{"compound": "a-ZrO2/crystalline Ta3Pt interface", "method": "ML-r2SCAN", "remark": "a learned potential made the glass; this method failed a lab check", "EWF [eV]": 3.79}
{"compound": "a-ZrO2/OsW interface", "method": "ML-r2SCAN", "remark": "a learned potential made the glass; this method failed a lab check", "EWF [eV]": 4.24}